Estimated by a model fitted to DFT

| Compound | Method | Remark | Work of separation per unit area [J m-2] |
|---|---|---|---|
| rhombohedral InSe (0001) on tetragonal Ba2SnO4 (001) | surrogate r2SCAN+rVV10 | - | 0.29 |
| orthorhombic SrSn (111) on tetragonal Ga2Te5 (101) | surrogate r2SCAN+rVV10 | this method failed a lab check: work of separation | 1.15 |
| cubic Nb3Ge (110) on TiO2 (101) (I41/amd) | surrogate r2SCAN+rVV10 | this method failed a lab check: work of separation | 2.41 |
| Cmcm TiSi2(001) on Pmmn Cu3Al(100) | surrogate r2SCAN+rVV10 | - | 2.74 |
| Fd-3m Fe3O4(110) on I4/mmm In(101) | surrogate r2SCAN+rVV10 | - | 0.92 |
| P63/mmc Zr(0001) on Im-3m Mo(100) | surrogate r2SCAN+rVV10 | - | 4.81 |
| Pm-3m CoGa(110) on Fm-3m KH(100) | surrogate r2SCAN+rVV10 | this method failed a lab check: work of separation | 0.53 |
| hexagonal Nb3Se4 (10-10) on trigonal Sm2O2S (0001) | surrogate r2SCAN+rVV10 | this method failed a lab check: work of separation | 1.18 |